Estimates for ideal, clean interfaces

Compound  Method  Remark  Work of separation W$_{sep}$ [J/m2]
SmRh (111) (Pm$\bar{3}$m) on a PbSe (100) (Fm$\bar{3}$m) substrate  surrogate r2SCAN+rVV10  this method failed a lab check: work of separation  1.81
NbIr (101) (P4/mmm) on an YCu$_5$ (11$\bar{2}$1) (P6/mmm) substrate  surrogate r2SCAN+rVV10  -  3.53
P6/mmm YGa2(10-11) on I4/mcm CoSn2(100)  surrogate r2SCAN+rVV10  -  1.57
R-3m PdCoO2(01-15) on Cmc21 BaZnF4(010)  surrogate r2SCAN+rVV10  this method failed a lab check: work of separation  0.65
HoMg (100) (Pm$\bar{3}$m) on a La$_2$O$_2$Te (101) (I4/mmm) substrate  surrogate r2SCAN+rVV10  this method failed a lab check: work of separation  1.33
PdGa (110) (P2$_1$3) on an In (101) (I4/mmm) substrate  surrogate r2SCAN+rVV10  -  2.17
BaGeO$_3$ (001) (P2$_1$2$_1$2$_1$) on an InN (11$\bar{2}$0) (P6$_3$mc) substrate  surrogate r2SCAN+rVV10  -  0.78
film of cubic K2PtCl6(100) on half-Heusler LiZnN(100)  surrogate r2SCAN+rVV10  -  0.67
ScB$_{12}$ (111) (Fm$\bar{3}$m) on a Cu$_3$Al (100) (Pmmn) substrate  surrogate r2SCAN+rVV10  -  4.08
MoO$_2$ (100) (P4$_2$/mnm) on a V$_5$Si$_3$ (101) (I4/mcm) substrate  surrogate r2SCAN+rVV10  -  3.37
Ag (100) (Fm$\bar{3}$m) on a VTc (100) (Pm$\bar{3}$m) substrate  surrogate r2SCAN+rVV10  -  3.65
Pd (100) (Fm$\bar{3}$m) on a Bi$_4$O$_7$ (010) (P$\bar{1}$) substrate  surrogate r2SCAN+rVV10  this method failed a lab check: work of separation  1.15